Estimated by a model fitted to DFT

α-Al2O3 in R-3c, single Mn interstitial in the first coordination shell of Si on the Al sublattice | ML-HSE06 | binding energy of the +2 complex -0.13 eV
4H-SiC, complex of substitutional In on the Si sublattice and a P atom occupying a Si site | surrogate HSE06 | neutral complex dissociation energy 3.3 eV
polar orthorhombic HfO2, Mg atom occupying a Hf site beside a Cd_Hf substitution | ML-predicted HSE06 | binding energy (positive if they attract) (Cd_Hf(-2) + Mg_Hf(-2) → Cd_Hf–Mg_Hf(-4)) -0.53 eV
monoclinic ZrO2 in P21/c, Ta on Zr's site next to Ti on Zr's site | ML-estimated HSE06 | binding energy of the complex formed via Ta_Zr(+1) + Ti_Zr(0) → Ta_Zr–Ti_Zr(+1) 0.08 eV